Crystal, Functional, Remark, Work of separation [J/m²]
olivine-structured BeAl2O4(101)/Ir(111) interface, ML-r2SCAN+rVV10, this method failed a lab check, 1.27
K(110) on LaScO3(001) (orthorhombic perovskite structure), ML-r2SCAN+rVV10, this method failed a lab check, 0.44
CrB-structured VB(111)/Rh(001) interface, ML-r2SCAN+rVV10, this method failed a lab check, 5.50
molybdenum disilicide-structured MoSi2(001)/Y(0001) interface, ML-r2SCAN+rVV10, this method failed a lab check, 3.59
Ru(0001) on ReB2(10−10) (rhenium diboride structure), ML-r2SCAN+rVV10, this method failed a lab check, 5.32
CuPd(110) on Li2O(111) (antifluorite structure), ML-r2SCAN+rVV10, this method failed a lab check, 0.82
MnP-structured IrSi(011)/Co(0001) interface, ML-r2SCAN+rVV10, this method failed a lab check, 3.66
rhenium trioxide-structured ReO3(110)/W(110) interface, ML-r2SCAN+rVV10, this method failed a lab check, 2.78
A-type sesquioxide-structured La2O3(0001)/Pd(001) interface, ML-r2SCAN+rVV10, this method failed a lab check, 1.36
orthorhombic perovskite-structured YAlO3(010)/Pb(001) interface, ML-r2SCAN+rVV10, this method failed a lab check, 1.09
Mo-terminated tungsten carbide-structured MoC(0001)/Tl(0001) interface, ML-r2SCAN+rVV10, this method failed a lab check, 2.08
Fe(110) on V2C(110) (ζ-Fe2N structure), ML-r2SCAN+rVV10, this method failed a lab check, 4.29
Pt(111) on WO2(111) (tugarinovite structure), ML-r2SCAN+rVV10, this method failed a lab check, 2.13
CrB-structured VB(101)/Bi(0001) interface, ML-r2SCAN+rVV10, this method failed a lab check, 1.39
rock salt-structured VN(001)/Rh(001) interface, ML-r2SCAN+rVV10, this method failed a lab check, 3.03
lithiophosphate-structured Li3PO4(110)/CuZn(110) interface, ML-r2SCAN+rVV10, this method failed a lab check, 0.43
C49-structured HfSi2(101)/Sb(0001) interface, ML-r2SCAN+rVV10, this method failed a lab check, 0.84
ZrO2(101) (tetragonal zirconia type)/Ti(0001) interface, ML-r2SCAN+rVV10, this method failed a lab check, 2.87
W(110) on BP(110) (zinc blende structure), ML-r2SCAN+rVV10, this method failed a lab check, 3.72
Pb(001) on LaAlO3(10−14) (rhombohedral perovskite structure), ML-r2SCAN+rVV10, this method failed a lab check, 0.49
Mg(0001) on MoN-ended MoN(11−20) (δ-MoN structure), ML-r2SCAN+rVV10, this method failed a lab check, 2.40
Ti-terminated orthorhombic perovskite-structured CaTiO3(010)/Ta(110) interface, ML-r2SCAN+rVV10, this method failed a lab check, 2.58
fluorite-structured CoSi2(111)/Al3Sc(111) interface, ML-r2SCAN+rVV10, this method failed a lab check, 2.78
Bi(0001) on B-ended TiB2(0001) (aluminium diboride structure), ML-r2SCAN+rVV10, this method failed a lab check, 1.45